Estimated by a model fitted to DFT

Q: What does estimated r2SCAN+rVV10 give for a film of Pm3̄m LaPb₃ (111) on P3̄m1 CaI₂ (0001) (remark: this method failed a lab check: work of separation)?
A: The work of separation is 0.2 J/m².

Q: What does estimated r2SCAN+rVV10 give for Pm-3m MgAg(100) on P-3m1 CaCd2Sb2(0001) (remark: this method failed a lab check: work of separation)?
A: The work of separation is 1.2 J/m².

Q: What does estimated r2SCAN+rVV10 give for a film of P6₃/mmc Cr₂AlC (101̄0) on I4₁/a SrZnF₄ (101) (remark: this method failed a lab check: work of separation)?
A: The work of separation is 1 J/m².

Task: estimate the estimated r2SCAN+rVV10 result for a film of Pm3̄m YPd₃ (111) on P6̄m2 MoC (101̄1).
Answer: work of separation 3 J/m²